These calculated values have been blurred a little, so none is exact

| compound | space group | system | method | remark | result |
|---|---|---|---|---|---|
| zinc-blende GaAs | F4̄3m | Ga on the As site adjacent to In on the Ga site (GaAs–InGa) | approximate HSE | - | pairing energy (isolated defects minus complex) for (Ga(As)-In(Ga))′′ from Ga(As)′′ + In(Ga)× 0.04 eV |
| baddeleyite (ZrO₂) | - | Al on the Zr site adjacent to F in an interstitial position (Al(Zr)–Fᵢ) | approximate HSE | Al_Zr–F_i can rearrange into a lower defect; F_i can rearrange into a lower defect | pairing energy (isolated defects minus complex) for n-type limit, EF = Ec 0.21 eV |